crystalline Cd<sub>3</sub>MgN<sub>4</sub>/Al<sub>2</sub>O<sub>3</sub> / ML-DFT-r2SCAN (remark: a learned potential made the glass) / unrelaxed work of separation: 1.58 J/m²
crystalline Hf<sub>3</sub>TaN<sub>4</sub>/ZrO<sub>2</sub> / ML-DFT-r2SCAN (remark: a learned potential made the glass) / unrelaxed work of separation: 1.61 J/m²
crystalline Hf<sub>3</sub>TiC<sub>4</sub>/HfSiO<sub>4</sub> / ML-DFT-r2SCAN (remark: a learned potential made the glass) / unrelaxed work of separation: 1.25 J/m²
Au<sub>3</sub>Al/SiO<sub>2</sub> / ML-DFT-r2SCAN (remark: a learned potential made the glass) / unrelaxed work of separation: 0.29 J/m²
crystalline WOs/Al<sub>2</sub>O<sub>3</sub> / ML-DFT-r2SCAN (remark: a learned potential made the glass) / unrelaxed work of separation: 2.40 J/m²
AlBa/ZrO<sub>2</sub> / ML-DFT-r2SCAN (remark: a learned potential made the glass) / unrelaxed work of separation: 2.19 J/m²
largely disordered Al3Cd on amorphous ZrO2 with 4.5 O/nm² between them / ML-DFT-r2SCAN (remark: a learned potential made the glass) / unrelaxed work of separation: 3.34 J/m²
crystalline LuNbZn<sub>2</sub>/ZrO<sub>2</sub>, with 2 O/nm² at the interface / ML-DFT-r2SCAN (remark: a learned potential made the glass) / unrelaxed work of separation: 3.97 J/m²
crystalline RhScC<sub>2</sub>/Al<sub>2</sub>O<sub>3</sub>, with 4.5 O/nm² at the interface / ML-DFT-r2SCAN (remark: a learned potential made the glass) / unrelaxed work of separation: 2.76 J/m²
Ti<sub>3</sub>Hf/ZrO<sub>2</sub>, with 2 O/nm² at the interface / ML-DFT-r2SCAN (remark: a learned potential made the glass) / unrelaxed work of separation: 4.53 J/m²
crystalline TaMoN2 on amorphous HfO2 with 4.5 O/nm² between them / ML-DFT-r2SCAN (remark: a learned potential made the glass) / unrelaxed work of separation: 4.54 J/m²
V3Co on amorphous ZrO2 / ML-DFT-r2SCAN (remark: a learned potential made the glass) / unrelaxed work of separation: 3.47 J/m²
BiSc/Al<sub>2</sub>O<sub>3</sub> / ML-DFT-r2SCAN (remark: a learned potential made the glass) / unrelaxed work of separation: 1.50 J/m²
crystalline W<sub>3</sub>Zn/HfO<sub>2</sub> / ML-DFT-r2SCAN (remark: a learned potential made the glass) / unrelaxed work of separation: 2.78 J/m²
Rh<sub>3</sub>Zn/Al<sub>2</sub>O<sub>3</sub> / ML-DFT-r2SCAN (remark: a learned potential made the glass) / unrelaxed work of separation: 1.27 J/m²
TaHf/ZrO<sub>2</sub> / ML-DFT-r2SCAN (remark: a learned potential made the glass) / unrelaxed work of separation: 4.20 J/m²